Li3MoAl8 (R3m) by ML-r2SCAN → intensity reflection coefficient at 650 nm 59.1 %
Sc4CuSe3S3 (Cmcm) by ML-r2SCAN → intensity reflection coefficient at 650 nm 26.9 %
Sr2Zn2Ni2As3 (Pnnm) by ML-r2SCAN+rVV10 → intensity reflection coefficient at 650 nm 38.1 %
LaNdNi2Zn2 (P-4m2) by ML-r2SCAN → intensity reflection coefficient at 650 nm 59.9 %
K6As2Pd3Rh3 (P21) by ML-r2SCAN+rVV10 → intensity reflection coefficient at 650 nm 40.4 %
BaCaMg2Au4 (R-3m) by ML-r2SCAN → intensity reflection coefficient at 650 nm 65.5 %
Ca4Pt2Cu3 (C2/m) by ML-r2SCAN → intensity reflection coefficient at 650 nm 57.9 %
Sr2Si4Ni2BIr4Ru2 (R3) by ML-r2SCAN → intensity reflection coefficient at 650 nm 49.7 %
HfPd4Pt4 (I4/mmm) by ML-r2SCAN → intensity reflection coefficient at 650 nm 61.4 %
ErFeSi (Pnma) by ML-r2SCAN → intensity reflection coefficient at 650 nm 48.3 %
CaMg2AgIn4 (P3m1) by ML-r2SCAN → intensity reflection coefficient at 650 nm 70.8 %
Y4InSn14Rh3 (I4mm) by ML-r2SCAN → intensity reflection coefficient at 650 nm 63.0 %
BaPtAl6 (P4/mmm) by ML-r2SCAN → intensity reflection coefficient at 650 nm 49.7 %
Ba2AgSb (Amm2) by ML-r2SCAN+rVV10 → intensity reflection coefficient at 650 nm 37.1 %
CaYIn6Pt2 (P4/mmm) by ML-r2SCAN → intensity reflection coefficient at 650 nm 63.6 %
Zr3Ga4Zn2 (C2/m) by ML-r2SCAN → intensity reflection coefficient at 650 nm 51.0 %
Ca2Pt3LaSi4 (P-1) by ML-r2SCAN → intensity reflection coefficient at 650 nm 54.8 %
Y6Hg2BiBPd3 (P1) by ML-r2SCAN → intensity reflection coefficient at 650 nm 49.2 %
Sr2Ca3Fe2BRh (C2) by ML-r2SCAN → intensity reflection coefficient at 650 nm 50.1 %
Sr2Pt3SnGe4 (P-4m2) by ML-r2SCAN → intensity reflection coefficient at 650 nm 54.4 %
LaMg6Ir6 (Immm) by ML-r2SCAN → intensity reflection coefficient at 650 nm 60.6 %
ScAu2Ni (Pnma) by ML-r2SCAN → intensity reflection coefficient at 650 nm 55.9 %
Hf2Ni3Zn2 (R-3m) by ML-r2SCAN → intensity reflection coefficient at 650 nm 53.6 %
Ti2AuRu (P4/mmm) by ML-r2SCAN → intensity reflection coefficient at 650 nm 52.0 %
TiIrBe2 (Fm-3m) by ML-r2SCAN → intensity reflection coefficient at 650 nm 53.2 %
YNiGa5 (P4/mmm) by ML-r2SCAN → intensity reflection coefficient at 650 nm 59.1 %
Ag5AuIn6 (Cmmm) by ML-r2SCAN → intensity reflection coefficient at 650 nm 82.7 %
AgAu3Zn4 (R-3m) by ML-r2SCAN → intensity reflection coefficient at 650 nm 76.4 %
Na4La3SnBi2Au2 (Imm2) by ML-r2SCAN → intensity reflection coefficient at 650 nm 44.2 %
HfBiMn2 (Cmcm) by ML-r2SCAN → intensity reflection coefficient at 650 nm 51.8 %
Ba5Li2CrGa3Au4 (P-6m2) by ML-r2SCAN → intensity reflection coefficient at 650 nm 55.3 %
CaPd12Ag3 (P-6m2) by ML-r2SCAN → intensity reflection coefficient at 650 nm 62.9 %